Surrogate-model predictions

I41/amd WB(001) on Pm-3m MgAu(111) / ML-predicted r2SCAN+rVV10 / work of separation 2.4 J/m²
P2_1/c Pd7Se2(001) on top of Pnma GeSe(001) / ML-predicted r2SCAN+rVV10 (remark: this method failed a lab check: work of separation) / work of separation 1.4 J/m²
Fm-3m NbC(100) on top of Pm-3n Nb3Au(100) / ML-predicted r2SCAN+rVV10 / work of separation 3.24 J/m²
P63/mmc Be(0001) on I-42d CuGaSe2(110) / ML-predicted r2SCAN+rVV10 (remark: this method failed a lab check: work of separation) / work of separation 0.9 J/m²
P6/mmm MgB2(10-11) on top of P-3m1 La2O3(01-11) / ML-predicted r2SCAN+rVV10 (remark: this method failed a lab check: work of separation) / work of separation 1.29 J/m²
P6/mmm HfB2(11-20) on top of Cmce Ba2PdF6(111) / ML-predicted r2SCAN+rVV10 (remark: this method failed a lab check: work of separation) / work of separation 1.55 J/m²
Ni(001) on V2O5(001) (shcherbinaite structure) / ML-predicted r2SCAN+rVV10 (remark: this method failed a lab check: a work of adhesion's change between two substrates) / work of separation 1.34 J/m²
P6_3/mmc Mg(10-11) on top of P4/nmm InBi(102) / ML-predicted r2SCAN+rVV10 / work of separation 0.88 J/m²
Pm-3m SmRh(111) on top of Im-3m Mo(111) / ML-predicted r2SCAN+rVV10 / work of separation 4.09 J/m²
Cmcm Fe3Al2Si4(001) on P-3m1 MgCl2(0001) / ML-predicted r2SCAN+rVV10 (remark: this method failed a lab check: work of separation) / work of separation 0.36 J/m²
P6_3/mmc CuS(0001) on top of Pm-3m ScRh3(110) / ML-predicted r2SCAN+rVV10 / work of separation 2.62 J/m²
Pm-3m SrHg(100) on top of Fm-3m NbC(100) / ML-predicted r2SCAN+rVV10 / work of separation 1.52 J/m²
Imma BaAg2(011) on Pnma Ni2Ge(001) / ML-predicted r2SCAN+rVV10 / work of separation 2.15 J/m²
Fm-3m YSe(100) on top of Fm-3m TbAs(100) / ML-predicted r2SCAN+rVV10 / work of separation 1.49 J/m²
P-6m2 MoC(10-10) on F-43m ThNiSn(110) / ML-predicted r2SCAN+rVV10 (remark: this method failed a lab check: work of separation) / work of separation 3.33 J/m²
P6_3/mmc Hf(0001) on top of Ibam Ba2ZnBi2(011) / ML-predicted r2SCAN+rVV10 (remark: this method failed a lab check: work of separation) / work of separation 1.84 J/m²
P6_3/mmc Cd(0001) on top of C2/m CuAl(10-1) / ML-predicted r2SCAN+rVV10 / work of separation 1.61 J/m²
P4/nmm TaMoN(001) on top of Fm-3m Au(100) / ML-predicted r2SCAN+rVV10 / work of separation 1.86 J/m²
Cmcm ScGe2(021) on Fm-3m ZrN(100) / ML-predicted r2SCAN+rVV10 / work of separation 1.85 J/m²
P63/mcm Zr5Al3C(10-10) on P63/mmc Hf(0001) / ML-predicted r2SCAN+rVV10 / work of separation 3.53 J/m²
Fm-3m Pt(100) on top of P4/nmm CaHCl(001) / ML-predicted r2SCAN+rVV10 (remark: this method failed a lab check: work of separation) / work of separation 0.64 J/m²
P6_3/mmc InGaO3(11-20) on top of I-42d MgGeP2(001) / ML-predicted r2SCAN+rVV10 / work of separation 1.77 J/m²
I4_1/amd Sn(100) on top of P6_3/m Si3N4(11-20) / ML-predicted r2SCAN+rVV10 (remark: this method failed a lab check: work of separation) / work of separation 1.94 J/m²
RuO2(101) covered by Ag(001) / ML-predicted r2SCAN+rVV10 (remark: this method has passed no lab check, and failed one on pairs that react) / work of separation 1.4 J/m²